Surrogate-model predictions

| compound | symmetry | case | theory | remark | result |
|---|---|---|---|---|---|
| alpha-Al2O3 | R-3c | Lu_Al-Nb_Al pair | surrogate HSE06 | - | binding energy (positive if they attract) (Lu_Al(0) + Nb_Al(-2) → Lu_Al–Nb_Al(-2)) 0.84 eV |
| bixbyite In2O3 | Ia-3 | Zr substituting for In next to a C atom at an interstitial site | surrogate HSE06 | shallow levels aren't counted | E(+5/+3) − E_VBM 1.3 eV |
| α-quartz SiO2 | P3221 | Ga on the Si site next to substitutional Sn on the Si sublattice | estimated HSE06 | - | binding energy (positive if they attract) (Ga_Si(-1) + Sn_Si(-1) → Ga_Si–Sn_Si(-2)) -1.11 eV |
| Hf0.5Zr0.5O2 in hafnia's polar orthorhombic form, with Hf and Zr in alternate (001) planes | - | nearest-neighbor pair of P on the Hf site and a B_Hf substitution | ML-predicted HSE06 | - | binding energy evaluated at mid-gap 0.98 eV |
| zinc-blende GaP | - | diffusing S interstitials in the +2 charge state | surrogate HSE06 | - | migration energy 1.6 eV |
| wurtzite AlN | P63mc | As_N-V_Al complex | ML-estimated HSE06 | - | fixed-charge binding energy (q = +1) 5.39 eV |
| monoclinic HfO2 | - | F at a site normally held by O next to the C_Hf substitutional defect | estimated HSE06 | shallow levels aren't counted | +3/+2 transition level relative to the CBM (downward) 5.44 eV |
| monoclinic Ga2O3 | - | Zr on the Ga site beside Mo replacing a Ga atom | surrogate HSE06 | - | binding energy associated with Mo_Ga(0) + Zr_Ga(+1) → Mo_Ga–Zr_Ga(+1) 0.08 eV |
| monoclinic ZrO2 | - | Ti-on-Zr substitution directly beside substitutional Lu on the Zr site | estimated HSE06 | - | binding energy of the neutral pair 0.27 eV |
| 4H-SiC | - | Sc_Si-Te_Si complex | ML-predicted HSE06 | - | E_B (neutral) 2.45 eV |
| wurtzite ZnO | - | In on Zn's site next to interstitial Zn | estimated HSE06 | - | binding energy of the pair in charge state +3 -1.12 eV |
| tetragonal SrTiO3 | I4/mcm | P_Sr substitutional defect next to substitutional K on the Ti site | estimated HSE06 | shallow levels aren't counted | +2/0 ionization level above the VBM 1.36 eV |
| 2H-WSe2 | P63/mmc | As_W-Be_W complex | ML-predicted HSE06 | - | pair binding energy at total charge -2 0.21 eV |
| Sc2O3 | - | W_i with charge +2, bixbyite | estimated r2SCAN | - | activation energy for migration 2.34 eV |
| SnO2 | P42/mnm | interstitial Zr atom with charge +2, rutile | estimated r2SCAN | - | migration energy 1.33 eV |
| alpha-GaN | - | one C atom in place of a host Ga atom with the Y_Ga substitutional defect as its nearest neighbour | ML-HSE06 | - | pair binding energy at total charge +2 0.79 eV |
| SnO | - | interstitial Cu atoms, q = +2, tetragonal | ML-r2SCAN | - | migration barrier 0.63 eV |
| ceria (CeO2) | - | N on O's site next to interstitial Cu | ML-estimated HSE06 | - | binding energy in the neutral charge state 2.47 eV |
| zircon, ZrSiO4 | - | substitutional Li on the Zr site paired with B on the Zr sublattice at nearest-neighbour distance | estimated HSE06 | - | binding energy (attraction positive) for B_Zr(0) + Li_Zr(0) → B_Zr–Li_Zr(0) 1.38 eV |
| zinc-blende ZnSe | - | Zn vacancy paired with interstitial Ni | ML-estimated HSE06 | shallow levels aren't counted | +2/0 charge-state transition energy above the VBM 0.06 eV |
| molybdenite (MoS2) | P63/mmc | In on the Mo site paired with Sn at a Mo site | ML-HSE06 | - | binding energy when E_F lies at mid-gap -0.42 eV |
| rock-salt MgO | - | Y on Mg's site next to interstitial Mn | ML-estimated HSE06 | - | binding energy (positive if they attract) (Y_Mg(+1) + Mn_i(+4) → Y_Mg–Mn_i(+5)) -1.82 eV |
| germanium | - | complex of substitutional C on the Ge sublattice and a Sb_Ge substitution | surrogate HSE06 | shallow levels aren't counted | +1/0 level relative to the VBM 0.64 eV |
| CaF2 | - | Cr(i) carrying total charge +3, fluorite-type | ML-predicted HSE06 | - | migration enthalpy 2.32 eV |